Machine-learning estimates, not calculations

We ran estimated r2SCAN on substitutional K on the C sublattice diffusing with a C vacancy, q = -2 in SiC (space group P63mc) (4H) and found that its diffusion barrier is 4.06 eV.
When Zn_i carrying total charge +2 in ZrO2 (monoclinic) is calculated with ML-estimated HSE06, the migration barrier is 2.11 eV.
When F(i) carrying total charge -1 in rutile TiO2 is calculated with estimated r2SCAN, the rate-limiting migration barrier is 0.57 eV.
We ran ML-predicted r2SCAN on the +2 state of Co on interstitial sites in Ge (diamond-cubic) and found that its hopping barrier for long-range diffusion is 0.37 eV.
When N migration by the vacancy mechanism in LiTaO3 (space group R3c) (rhombohedral, on O's site, paired with a vacancy of O, charge +3) is calculated with estimated r2SCAN, the migration energy is 1.67 eV.
We ran surrogate r2SCAN on the W interstitial in charge state +2 in ZnS (zinc-blende) and found that its activation energy for migration is 1.15 eV.
When the +2 state of interstitially diffusing Sr in HfO2 (space group P21/c) (monoclinic) is calculated with ML-estimated HSE06, the energy barrier for diffusion (excluding formation) is 2.46 eV.
When Cl on the O site paired with a O vacancy carrying total charge +1 in rock-salt MgO is calculated with estimated r2SCAN, the energy barrier for diffusion (excluding formation) is 4.63 eV.